Estimates, from a fitted model

For each compound: ML-estimated Debye temperature [K]; ML-estimated melting point [K]
FeO3Zn: 498, 1400
CeKMgTe3: 157, 1300
CeSe6V6: 309, 1800
Al2CaO2S2: 462, 1600
BaScCuO4: 407, 1800
BaRhSi3: 349, 1500
Tb0.05Nb0.95Cu3Se4: 233, 1300
Mg3Sb1.4925Bi0.1492Gd0.3483S0.01: 246, 1300
Cs2Pd3Se4: 126, 1100
SmV4W (#65): 270, 1600
Er2Zn4Si2Ir2O15: 392, 1600
Mo0.85Fe0.15: 429, 2100
LaFeAsO0.9F0.1: 315, 1800
Cl3NaZn (#221): 226, 590
CdSbOs: 242, 1400
Cs3Nd2DyTe6: 158, 1600